At the ML-r2SCAN+rVV10 level, 1L-ZrS₂ supported on Re (101̄0) shows an energy per unit area to separate the interface into unrelaxed slabs of 2.69 J/m².